Crystal; Functional; Valence offset (film less substrate) [eV]
cubic ZrOS(110)/β-PbF2(111) heterojunction; ML-r2SCAN+rVV10 with HSE06 band edges; 1.71
trigonal Ge2Sb2Te5(0001)/BiGaN2(010) [Pmc21] [wurtzite (10-10)] heterojunction; ML-r2SCAN+rVV10 with HSE06 band edges; 0.42
defect chalcopyrite ZnIn2Se4(100)/kesterite Cu2ZnSnS4(100) heterojunction; ML-r2SCAN+rVV10 with HSE06 band edges; -0.43
rhombohedral AgInO2(01-12)/cubic LaAlO3(110) heterojunction; ML-r2SCAN+rVV10 with HSE06 band edges; 0.97
Fm-3m BaO(100) on F-43m BP(110); ML-r2SCAN+rVV10 with HSE06 band edges; 0.53
P63mc ZnS(10-10) [4H polytype] on 6H SiC(0001)B; ML-r2SCAN+rVV10 with HSE06 band edges; -0.31
cubic ZnFe2O4(100)/cubic Si(100) heterojunction, fit 2; ML-r2SCAN+rVV10 with HSE06 band edges; -1.56
monoclinic As2Te3(001)/orthorhombic CsO(011) heterojunction; ML-r2SCAN+rVV10 with HSE06 band edges; 0.15
cubic Na2S(110)/rhombohedral GeSb2Te4(0001) heterojunction, fit 2; ML-r2SCAN+rVV10 with HSE06 band edges; -1.12
monoclinic Ba3As14(010)/monoclinic AlNbO4(20-1) heterojunction; ML-r2SCAN+rVV10 with HSE06 band edges; 2.15
R-3m Ba2NF(0001) on P63/mmc Sc2O2S(0001); ML-r2SCAN+rVV10 with HSE06 band edges; 1.98
F-43m InAs(110) on R-3c AlF3(10-14); ML-r2SCAN+rVV10 with HSE06 band edges; 6.70